Estimates, from a fitted model

Columns: ML-estimated highest phonon frequency ω_max [cm-1]; ML-estimated Debye characteristic temperature [K]; ML-estimated hardness [GPa]
Ba0.5Sr0.5Ni2P2 | 347, 320, 5.5
FeV3MnBa2Se12 | 359, 189, 2.09
In5MnCeK | 197, 183, 1.99
Zn3Na8S3I4O8 | 963, 240, 1.54
Cu4LaP4HO15 | 1548, 445, 6.7
W2NaBa4N7 | 960, 260, 5.6
GeSiO3 | 956, 401, 7.9
Eu3P2Se8 | 403, 187, 1.92
La2SrS2F4 | 372, 356, 3.69
Mo3RbO8 | 949, 314, 5.7
Li2O4Si2 | 989, 628, 7.0
Bi2Cr4S15 | 458, 265, 2.86
CoVSe5 | 349, 226, 2.58
Cs2LiH6Ga | 1517, 224, 2.14
F11HgO2Se2Tl | 888, 156, 1.28
ErSeBr | 213, 172, 1.61
Cs2Rb2B2O5 | 1234, 203, 2.09
SrPdO2 | 569, 376, 6.6
Bi0.94Y0.06VO4 | 915, 314, 4.25
Pb0.4Sn0.4In0.2Te0.9Ge0.1 | 150, 154, 0.79
Ti3GaLaSrSe10 | 316, 234, 2.88
MoTeSn3 (C2/c) | 220, 199, 2.45
K2Br4O11 | 837, 223, 1.32
PtCr2Ca2Ba4O14 | 880, 328, 5.2